Values estimated by a neural network for materials that may not exist (not first-principles results)

ML-r2SCAN+rVV10 run on amorphous Ti45Zr37Co10Y8 oxynitride with 56% N (remark: a learned potential made the glass) finished: tensile modulus = 149 GPa
ML-r2SCAN+rVV10 run on double-layer As2O3 (remark: this method failed a lab check) finished: interfacial work of separation = 0.285 J m⁻²
ML-r2SCAN+rVV10 run on lutetium bismuth aluminum telluride (LuBiAlTe3) (P-3m1) finished: E_f = -0.78 eV atom⁻¹
ML-r2SCAN and r2SCAN+rVV10 run on Be7SiN6 (R-3m) finished: high-frequency relative permittivity = 4.43
ML-r2SCAN meta-GGA run on yttrium aluminum nitride (YAl3N4) (Cm), Al/Y site exchange, charge: 0 finished: formation energy of a close antisite pair = -1.20 eV
ML-r2SCAN with HSE06 band edges run on TaSi2 on 6H-SiC(0001) (remark: this method failed a lab check) finished: E_c − E_F at the interface = 1.26 eV
ML-r2SCAN+rVV10 run on rubidium titanium oxide (Rb4Ti5O12) (P-3), (0001) slab finished: ionisation energy = 4.72 eV
ML-r2SCAN with HSE06 band edges run on cesium sodium aluminum fluoride (Cs2NaAl3F12) (R-3m), V(Na) center, optimal growth conditions for forming the defect (remark: further charges may be stable) finished: defect formation energy at mid-gap = -0.90 eV